Crystal, Method, Remark, Result
BPO4(100)/BaTe(100) heterostructure, ML-r2SCAN+rVV10 with HSE06 band edges, -, valence band offset of BPO4 with respect to BaTe -6.84 eV
"RbCl(100)/HfO2(011) (Pbca) heterostructure, fit 2", ML-r2SCAN+rVV10 with HSE06 band edges, -, valence band offset of RbCl with respect to HfO2 -0.63 eV
"Amm2 BaTiO3(010) on I4/mmm Pr2O2Te(103), fit 2", ML-r2SCAN+rVV10 with HSE06 band edges, 4f levels left out, valence band offset of BaTiO3 with respect to Pr2O2Te -2.79 eV
LaTaO4(100)/Bi2Te3(0001) heterostructure, ML-r2SCAN+rVV10 with HSE06 band edges, -, valence band offset of LaTaO4 with respect to Bi2Te3 -1.70 eV
"TlInS2(0001)/tetragonal PbTiO3(100) heterostructure, fit 2", ML-r2SCAN+rVV10 with HSE06 band edges, -, valence band offset of TlInS2 with respect to PbTiO3 1.63 eV
P-1 CaGe2O5(010) on P63/mmc WSe2(0001), ML-r2SCAN+rVV10 with HSE06 band edges, -, valence band offset of CaGe2O5 with respect to WSe2 -3.26 eV
"CaSb2O6(11-20)/Mg2Sn(111) heterostructure, fit 2", ML-r2SCAN+rVV10 with HSE06 band edges, -, valence band offset of CaSb2O6 with respect to Mg2Sn -4.29 eV
KMgF3(110)/Si2N2O(010) heterostructure, ML-r2SCAN+rVV10 with HSE06 band edges, -, valence band offset of KMgF3 with respect to Si2N2O -3.88 eV
I4/mmm Na4OI2(001) on Fm-3m GeTe(111), ML-r2SCAN+rVV10 with HSE06 band edges, -, valence band offset of Na4OI2 with respect to GeTe -1.44 eV
RuTe2(111)/rhombohedral Ga2O3(0001) heterostructure, ML-r2SCAN+rVV10 with HSE06 band edges, -, valence band offset of RuTe2 with respect to Ga2O3 1.40 eV
MgAs4(100)/SrTiO3(110) heterostructure, ML-r2SCAN+rVV10 with HSE06 band edges, -, valence band offset of MgAs4 with respect to SrTiO3 2.62 eV
GaBO3(10-11)/Nb2O5(001) heterostructure, ML-r2SCAN+rVV10 with HSE06 band edges, -, valence band offset of GaBO3 with respect to Nb2O5 -0.21 eV
ZnGeN2(010)/cubic CdSe(110) heterostructure, ML-r2SCAN+rVV10 with HSE06 band edges, -, valence band offset of ZnGeN2 with respect to CdSe -0.72 eV
PbSe(110)/La2O2Te(103) heterostructure, ML-r2SCAN+rVV10 with HSE06 band edges, -, valence band offset of PbSe with respect to La2O2Te 0.17 eV
P-4m2 Ga2AsP(001) [zincblende (100)] on P63/mmc BN(0001), ML-r2SCAN+rVV10 with HSE06 band edges, -, valence band offset of Ga2AsP with respect to BN 2.22 eV
LiF(100)/hexagonal BN(0001) heterostructure, ML-r2SCAN+rVV10 with HSE06 band edges, -, valence band offset of LiF with respect to BN -2.91 eV
ScPtSb(110)/LaInO3(001) heterostructure, ML-r2SCAN+rVV10 with HSE06 band edges, -, valence band offset of ScPtSb with respect to LaInO3 3.28 eV
SrO(100)/CuBSe2(103) heterostructure, ML-r2SCAN+rVV10 with HSE06 band edges, -, valence band offset of SrO with respect to CuBSe2 -0.39 eV
MgAl2Se4(0001)/PtS(100) heterostructure, ML-r2SCAN+rVV10 with HSE06 band edges, -, valence band offset of MgAl2Se4 with respect to PtS -0.99 eV
PbSe(100)/ZnSb2O6(100) heterostructure, ML-r2SCAN+rVV10 with HSE06 band edges, -, valence band offset of PbSe with respect to ZnSb2O6 3.35 eV
R-3m GeSb2Te4(0001) on P21/m In6S7(001), ML-r2SCAN+rVV10 with HSE06 band edges, -, valence band offset of GeSb2Te4 with respect to In6S7 0.46 eV
AlSb(110)/RuSi(100) heterostructure, ML-r2SCAN+rVV10 with HSE06 band edges, -, valence band offset of AlSb with respect to RuSi -0.30 eV
trigonal La2O3(01-11)/Sb2Te3(0001) heterostructure, ML-r2SCAN+rVV10 with HSE06 band edges, -, valence band offset of La2O3 with respect to Sb2Te3 -1.51 eV
"ScPtSb(110)/BaSnO3(110) heterostructure, fit 2", ML-r2SCAN+rVV10 with HSE06 band edges, -, valence band offset of ScPtSb with respect to BaSnO3 3.35 eV
R-3m SmSI(0001) on F-43m CdSe(110), ML-r2SCAN+rVV10 with HSE06 band edges, 4f levels left out, valence band offset of SmSI with respect to CdSe -0.65 eV
MgRh2O4(110)/Cu2ZnGeTe4(001) heterostructure, ML-r2SCAN+rVV10 with HSE06 band edges, -, valence band offset of MgRh2O4 with respect to Cu2ZnGeTe4 -1.22 eV
cubic HfO2(110)/CaF2(111) heterostructure, ML-r2SCAN+rVV10 with HSE06 band edges, -, valence band offset of HfO2 with respect to CaF2 3.21 eV
P42/mnm MgF2(110) on R-3m Bi2Se3(0001), ML-r2SCAN+rVV10 with HSE06 band edges, -, valence band offset of MgF2 with respect to Bi2Se3 -5.53 eV
ZnO(10-10)/AlInP2(100) [zincblende (110)] heterostructure, ML-r2SCAN+rVV10 with HSE06 band edges, -, valence band offset of ZnO with respect to AlInP2 -1.71 eV
Li3N(10-10)/Ca3GeO(110) heterostructure, ML-r2SCAN+rVV10 with HSE06 band edges, -, valence band offset of Li3N with respect to Ca3GeO -1.84 eV
PbS(111)/CsPbF3(100) heterostructure, ML-r2SCAN+rVV10 with HSE06 band edges, -, valence band offset of PbS with respect to CsPbF3 0.99 eV
P63/mmc GaS(0001) on Pmc21 AlInN2(100) [wurtzite (11-20)], ML-r2SCAN+rVV10 with HSE06 band edges, -, valence band offset of GaS with respect to AlInN2 -0.43 eV